At the ML-HSE06 level, Cd₃InAsTe₃ in Pmm2 shows a formation energy of -0.48 eV per atom.
According to ML-r2SCAN, an isolated V impurity in Ir in Fm3̄m has a heat of solution from its element of -2.01 eV.
At the ML-r2SCAN level, the (010) facet of LiH₂C₅O₄ in P1̄ shows an ionization energy of 6.40 eV.
According to ML-r2SCAN, ThPN₃ in Cmcm has a shear modulus of 88 GPa.
According to ML-r2SCAN, NbNi₅Pt₆ intermetallic in Ibam has a plasma frequency of 3.48 eV.
At the ML-r²SCAN with HSE06 band edges level, a HfRh₃ contact to SiGe(110) (remark: this method failed a lab check) shows an electron barrier of 0.74 eV.
According to ML-PBEsol, W₆MoCr intermetallic in Cmmm has a phonon-limited resistivity at 300 K of 7.0 μΩ cm.
According to ML-r2SCAN, ZrAuIn₂ intermetallic in P4/mmm has a formation energy of -0.44 eV per atom.
At the ML-r²SCAN+rVV10 level, terbium iridium oxide (Tb₃IrO₄) in C2/m shows a shear modulus of 63 GPa.
At the ML-r²SCAN+rVV10 level, Ba₂GeS₃ in Pnma shows a bulk modulus of 41.1 GPa.
At the ML-r2SCAN level, a neutral Zn vacancy in Sr8AuZn2 in P-1 (Zn-rich) shows a formation energy of 0.46 eV.